interface between Tl3Au and a-HfO2; ML-r2SCAN (remark: a learned potential made the glass; this method failed a lab check); effective workfunction Φ_eff: 3.87 eV
interface between largely disordered HfNi and a-ZrO2, with 4.5 O/nm² at the interface; ML-r2SCAN (remark: a learned potential made the glass; this method failed a lab check); effective workfunction Φ_eff: 3.59 eV
AlSb on amorphous HfO2; ML-r2SCAN (remark: a learned potential made the glass; this method failed a lab check); effective workfunction Φ_eff: 3.53 eV
interface between AuMg and a-HfO2; ML-r2SCAN (remark: a learned potential made the glass; this method failed a lab check); effective workfunction Φ_eff: 3.50 eV
Ag3Ru on amorphous HfO2; ML-r2SCAN (remark: a learned potential made the glass; this method failed a lab check); effective workfunction Φ_eff: 4.12 eV
interface between TcMg and a-SiO2; ML-r2SCAN (remark: a learned potential made the glass; this method failed a lab check); effective workfunction Φ_eff: 3.31 eV
interface between Pt3La and a-SiO2; ML-r2SCAN (remark: a learned potential made the glass; this method failed a lab check); effective workfunction Φ_eff: 3.74 eV
interface between crystalline HfLu and a-Al2O3; ML-r2SCAN (remark: a learned potential made the glass; this method failed a lab check); effective workfunction Φ_eff: 3.37 eV
interface between crystalline HfCd and a-HfO2, with 4.5 O/nm² at the interface; ML-r2SCAN (remark: a learned potential made the glass; this method failed a lab check); effective workfunction Φ_eff: 3.63 eV
interface between crystalline IrNi and a-Al2O3; ML-r2SCAN (remark: a learned potential made the glass; this method failed a lab check); effective workfunction Φ_eff: 5.13 eV
interface between crystalline Nb3Re and a-HfO2, with 2 O/nm² at the interface; ML-r2SCAN (remark: a learned potential made the glass; this method failed a lab check); effective workfunction Φ_eff: 3.90 eV
interface between crystalline NbAlN2 and a-HfO2; ML-r2SCAN (remark: a learned potential made the glass; this method failed a lab check); effective workfunction Φ_eff: 3.92 eV